Machine-learning estimates, not calculations

P21/m Nb2Se3(10-1) on P63/m Nb3Se4(10-10) by ML-r²SCAN+rVV10 -> work of separation 1.57 J/m²